Compound; Symmetry; Theory; me* [m0]
monoclinic VTeOF₇; Cm, #8; ML-r2SCAN+rVV10; 16
monoclinic Tl₂Sr₃CeS₆; C2/m, #12; ML-r2SCAN+rVV10; 34
monoclinic Ca₂CdTa₂O₈; C2/c, #15; ML-r2SCAN+U; 2.4
triclinic C₁₆H₁₃ClN₂S; P-1, #2; ML-r2SCAN+rVV10; 6
trigonal VON; P3₂, #145; ML-r2SCAN meta-GGA; 2.2
rhombohedral ordered Rb₀.₅Li₀.₅NO₃; R-3, #148; ML-r2SCAN meta-GGA; 4
triclinic KNa₂CaCl₆; P1, #1; ML-r2SCAN+U+rVV10; 21
tetragonal BeSi₄S₉; P4₂/mnm, #136; ML-r2SCAN+rVV10, without spin-orbit coupling, over all directions; 0.9
monoclinic Sr₃Sn₃P₈O₂₈; P2₁/c, #14; ML-r2SCAN meta-GGA; 1.6
rhombohedral Ba₂USbO₆; R-3, #148; ML-r2SCAN meta-GGA; 1.7
monoclinic AgCrO₃F; C2/m, #12; ML-r2SCAN meta-GGA; 5
tetragonal MgGaCrO₄; P4₁22, #91; ML-r2SCAN+U; 1.0